According to ML-r²SCAN with hybrid band edges, the interface between amorphous Ge0.8Ca0.2S1.8 and 4H-SiC (remark: a learned potential made the glass; this method failed a lab check) has a conduction-band offset ΔEc (insulator minus the semiconductor) of 0.8 eV.